# Estimates from a network trained on simulations for known or invented materials

We ran ML-r²SCAN on As2MgNi2 (space group C2/m, No. 12) and found that its free-carrier plasma frequency is 4.42 eV.